ML estimates for known or invented materials (not first-principles results).

| compound | method | spacing [Å] |
|---|---|---|
| CuPd(110) on MoSi2(101) (molybdenum disilicide structure) | ML-r2SCAN+rVV10 | 1.73 |
| Ni(111)/MoC(10−10) (tungsten carbide structure) | ML-r2SCAN+rVV10 | 1.53 |
| Cu3Au(111) on CaWO4(112) (scheelite structure) | ML-r2SCAN+rVV10 | 1.67 |
| Cu(001)/MgO(001) (rock salt structure) | ML-r2SCAN+rVV10 | 2.52 |
| Pt(111)/CaO(001) (rock salt structure) | ML-r2SCAN+rVV10 | 2.49 |
| CoAl(110)/La2O3(0001) (A-type sesquioxide structure) | ML-r2SCAN+rVV10 | 1.77 |
| TiAl(101)/VB(101) (CrB structure) | ML-r2SCAN+rVV10 | 1.65 |
| Hf(0001)/Li3PO4(010) (lithiophosphate structure) | ML-r2SCAN+rVV10 | 2.30 |
| Ag(111) on LaB6(111) (calcium hexaboride structure) | ML-r2SCAN+rVV10 | 2.11 |
| Cu(001) on CaTiO3(100) (orthorhombic perovskite structure) | ML-r2SCAN+rVV10 | 1.77 |
| Pb(111)/ScN(001) (rock salt structure) | ML-r2SCAN+rVV10 | 2.83 |
| Al(001)/Ta2C(01−12) (anti-CdI2 structure) | ML-r2SCAN+rVV10 | 1.62 |
| Zn(0001)/MoO2(100) (tugarinovite structure) | ML-r2SCAN+rVV10 | 2.14 |
| CuAu(101)/Al2O3(100) (β-gallia structure) | ML-r2SCAN+rVV10 | 2.64 |
| Ag(001)/Ti-terminated CaTiO3(010) (orthorhombic perovskite structure) | ML-r2SCAN+rVV10 | 2.24 |
| Fe(110)/KTaO3(110) (cubic perovskite structure) | ML-r2SCAN+rVV10 | 1.37 |
| Pt3Sn(111)/CaF2(110) (fluorite structure) | ML-r2SCAN+rVV10 | 2.55 |
| Ir(001)/Mo-terminated MoC(0001) (tungsten carbide structure) | ML-r2SCAN+rVV10 | 2.17 |
| AgMg(110)/MgGa2O4(001) (spinel structure) | ML-r2SCAN+rVV10 | 2.14 |
| Ni(001)/Nb2O5(100) (B-type pentoxide structure) | ML-r2SCAN+rVV10 | 1.59 |
| In(101)/B-terminated YB2(0001) (aluminium diboride structure) | ML-r2SCAN+rVV10 | 2.13 |
| CuPd(110)/Al-terminated LiAlO2(101) (γ-LiAlO2 structure) | ML-r2SCAN+rVV10 | 1.66 |
| Os(0001)/Li3PO4(010) (lithiophosphate structure) | ML-r2SCAN+rVV10 | 2.37 |
| Ce(111)/Ti2N(111) (anti-rutile structure) | ML-r2SCAN+rVV10 | 2.48 |